ML estimates:

compound; symmetry; system; method; remark; result
La2 O6 Pt1 Ra1 Tm2; P-1; -; ML-G0W0 with spin-orbit coupling; 4f levels left out; predicted bandgap energy 2.9 eV
zirconium digermanide/β-Ga2O3(001) Schottky contact; -; -; ML-r²SCAN; -; interfacial energy -0.9 J/m^2
Cr; Im-3m; dilute Mn solute; ML-r²SCAN; -; ΔH_sol (elemental solute reference) 0.3 eV
V-Mo-Al compound V2Mo6Al; C2/m; (11-1) slab; ML-r²SCAN; -; work function 4.1 eV
barium lanthanum zinc sulfide (BaLa2ZnS5); I4/mcm; temperature: 300; ML-r²SCAN; -; isotope-pure κ_ph at T = 300 K, averaged over directions (BTE, r2SCAN) 1.3 W/mK
calcium zirconium aluminum fluoride (CaZrAl3F17); Cmme; -; ML-r²SCAN; -; bulk modulus B_0 73 GPa
strontium copper magnesium oxide (Sr7Cu8MgO16); Cm; -; ML-HSE; -; electronic dielectric constant 4.7
elemental tin (Sn); I41/amd; dilute Y dopant; ML-r²SCAN; -; ΔH_sol (elemental solute reference) -1.2 eV
Al2 Cr2 Ge3 S3; P1; -; ML-HSE; -; electronic dielectric constant 14
gallium arsenide/Ga0.5625In0.4375As interface, strained to GaP (001); -; -; ML-HSE06+SOC; this method failed a lab check; conduction band offset E_c(In0.4375Ga0.5625As) − E_c(GaAs) -0.4 eV
Mn8O10Cl3; R32; neutral O vacancy, O-rich; ML-r²SCAN; -; energy of formation 3.6 eV
Sc-Co-Bi compound Sc2CoBi6; R3m; -; ML-r²SCAN; -; plasma energy ħω_p 3.1 eV
P3 Ta4 Te1; P63/mmc; -; ML-r²SCAN; -; predicted bandgap energy 0.0 eV
osmium(0001) coating on lithium carbonate (001); -; -; ML-r2SCAN+rVV10 with HSE06 band edges; -; n-SBH 4.6 eV
a-CoSiB (atomic ratio Co:Si:B = 66:10:24); -; -; ML-r²SCAN; a learned potential made the glass; energy of formation ΔE_f -0.1 eV per atom
Rh-Mg-Zn compound Rh2MgZn3; R3m; -; ML-r²SCAN; -; bulk modulus B_0 140 GPa
Ac1 Cr1 O6 Sb1; P-1; -; ML-r2SCAN+U; -; electron band mass 12 mₑ
CsU2I5Br3F2; P3m1; -; ML-HSE; -; predicted bandgap energy 1.8 eV
lead titanate/silver niobate interface, strained to CaZrO3 (001); -; -; an ML model of a dielectric-dependent hybrid+SOC; this method failed a lab check; conduction band offset E_c(AgNbO3) − E_c(PbTiO3) -0.4 eV
Hf3 Se1; Pm-3m; -; ML-r2SCAN+rVV10; -; shear modulus of elasticity 59 GPa
melt-quenched amorphous Hf–Sr–Ta–O (20.1 at.% Hf, 15.2 at.% Sr, 2.7 at.% Ta and 62 at.% O); -; -; ML-r2SCAN with HSE06's shift; "a learned potential made the glass; this method failed a lab check"; predicted Tauc gap energy E_T 5.4 eV
lithium scandium oxide (Li3Sc5O8); P-4m2; -; ML-r²SCAN; -; plasma energy ħω_p 3.8 eV
Br6 Co2 Mn3 O24 Ti1; P1; -; ML-r2SCAN+U; -; electron band mass 4 mₑ
Na3 O3 Sb1; I-43m; interstitial Na (Na_i) diffusion, ion charge: 2, path: the easiest; ML-HSE06 on a learned potential's paths; -; migration energy 0.4 eV
Ag3SbSe4; Pmn21; Sb on Se's site; ML-HSE; further charges may be stable; ε(0/-) − E_v 0.5 eV
cobalt(0001) coating on tantalum pentoxide (110); -; -; ML-r2SCAN+rVV10 with HSE06 band edges; -; n-SBH 1.8 eV
YGa3(BO3)4; P-1; -; ML-r²SCAN; -; effective mass (holes) 5 mₑ
Cd1 O8 S2 Zn1; P21/c; -; ML-r²SCAN; -; electron band mass 0.5 mₑ
Ba4 Ca8 S9 Se3; C2/c; -; ML-r2SCAN+rVV10; -; E_f -2.4 eV per atom
Y-Hf-Fe compound YHf4Fe5; P4/m; (210) slab; ML-r²SCAN; -; work function 3.6 eV
C1 Se3 V1; P21/m; -; ML-r2SCAN+rVV10; -; E_f -0.4 eV per atom
Ca1 Ni3 O12 Si4; R32; (01-12) slab; ML-r2SCAN+U; -; γ_surf 1.2 J/m^2